Predictions of a model fitted to DFT for possibly hypothetical materials (not calculations):

formula, method, remark, W_sep [J/m^2]
VC (110)–Pt (001) interface, ML-r2SCAN+rVV10, this method failed a lab check, 4.76